formula & space group & system & method & remark & acceptor ionization energy (0/-) [eV] \\
\hline
double perovskite strontium yttrium tantalate & - & substitutional N on the O site & ML-HSE06 & further charges may be stable & 2.16 \\
Sr3Al2P4 & #15 & substitutional C on the P site & ML-r²SCAN with HSE06 band edges & further charges may be stable & 0.45 \\